Estimated by a model fitted to DFT

| Formula | Space group | System | Functional | Remark | Result |
|---|---|---|---|---|---|
| beta-Ga2O3 | C2/m | nearest-neighbor pair of a missing gallium atom and boron substituting for gallium | ML-HSE06 | shallow levels aren't counted | energy of the -1/-2 transition above the valence band top 1.96 eV |
| polar orthorhombic HfO2 | - | As_Hf substitution next to La substituting for Hf | ML-estimated HSE06 | shallow levels aren't counted | thermodynamic -2/-4 level above the valence band 4.97 eV |
| 3C-SiC | - | 1NN complex of Ca on the Si sublattice with the Mn interstitial | ML-estimated HSE06 | shallow levels aren't counted | location of ε(0/-1) above the valence band edge 1.88 eV |
| α-Al2O3 | R-3c | C interstitial paired with Ti substituting for Al at nearest-neighbour distance | ML-predicted HSE06 | shallow levels aren't counted | -2/-3 ionization level above the VBM 7.36 eV |